amorphous Mo$_{57}$B$_{43}$ / ML-r2SCAN (remark: a learned potential made the glass) / mass per unit volume 8.49 g/cm3
amorphous W28In13Te59 / ML-r²SCAN+rVV10 (remark: a learned potential made the glass) / mass per unit volume 7.53 g/cm3